Approximate values: calculated results with some random noise added.

Within approximate HSE, the energy with respect to the main interfacial site when replacing Si in the silicon interior for Be substituting for Ge or Si at the Ge/Si(111) heterointerface (1.95 x 10^14 cm^-2) comes to 1.3 eV.
Turning to migration of the Ge interstitial in ordered ferroelectric HfZrO₄ (#7, q=+4), the approximate HSE migration barrier along [1 0 0] amounts to 2.5 eV.
For reference, the approximate r²SCAN with HSE06 band edges n-type Schottky barrier for TiIr3 on β-Ga2O3(100) (remark: this method failed its lab check) is about 0.58 eV.
The GB segregation free energy for the Ag impurity in Au at T = 600 K, according to approximate r²SCAN, is -0.22 eV.
According to approximate HSE, the dopant energy at the interface relative to that in bulk In₀.₅Ga₀.₅P for Se in place of P at the interface of In0.5Al0.5P on In0.5Ga0.5P(001) (1.55×10¹⁴ per cm²) equals 0.1 eV.
For the Ni impurity in Rh at T = 450 K, the GB segregation free energy at the approximate r²SCAN level of theory is about -0.2 eV.
Approximate r²SCAN+rVV10 puts the work per unit area to separate the interface into two free surfaces for Fm3̄m VN(100) on F4̄3m SiC(100) (remark: this method failed a lab check: work of separation) at about 2.47 J/m².
For S substituting for Ge or Si at the Ge/Si(110) heterointerface (1.59 x 10^14 cm^-2), the E(impurity in Ge) − E(impurity in Si) expected from approximate HSE is -0.3 eV.
When Ga on Sn's site next to Ta on Sn's site in rutile SnO2 (P42/mnm) is treated with approximate r²SCAN, the lowest energy found relative to the nearest-neighbour configuration for defects 4.76 Å apart in charge state 0 is 0.08 eV.
The approximate r²SCAN value of the E_bind (La_Zr′ + Ti_Hf′ → (La_Zr-Ti_Hf)′′, positive if bound) for Ti at the Hf position complexed with La at the Zr position in monoclinic HfZrO₄ (#7, compositionally ordered alloy) is 0.02 eV.
Approximate r²SCAN (VASP, unrelaxed, k points: 2, spin: False) puts the energy change on segregation from the bulk for the B dopant occupying Si site 1 in plane 1 of an amorphous Co₀.₅₀Si₀.₅₀ contact to Si (3 Co and 2 Si nearest neighbors, sample 1) at about -0.6 eV.
We consider Ag migration by the vacancy mechanism in Ru (P63/mmc, hcp, on Ru's site, paired with a vacancy of Ru), for which the approximate r²SCAN activation energy for diffusion is 5.12 eV.
In the approximate r²SCAN description of Si at the Zn position complexed with Ga at the Zn position in wurtzite ZnO, the E_bind (Ga_Zn• + Si_Zn•• → (Ga_Zn-Si_Zn)•••, positive if bound) is about -0.99 eV.
